Crystal  Symmetry  System  Functional  Remark  Result
Al0.61La0.14Si0.13Sc0.12O1.565 glass  -  -  ML-DFT (r2SCAN)  a learned potential made the glass  formation energy -3.3 eV/atom
SrAl2O4  Fd-3m  interstitial O, in the growth that favours it most  ML-r²SCAN with HSE06 band edges  further charges may be stable  formation energy with Fermi level in mid gap 1.2 eV
Al0.81Ga0.1Hf0.09O1.545 glass  -  -  ML-r²SCAN+rVV10  a learned potential made the glass  formation energy -3.2 eV/atom
monoclinic Na2ErSbO6  C2/m  C substituting for Sb  an ML model of the study of a defect (r²SCAN, against HSE06's band edges, with one trapped carrier's self-interaction removed)  further charges may be stable  defect's formation energy in mid-gap, under the growth that favours it 3.1 eV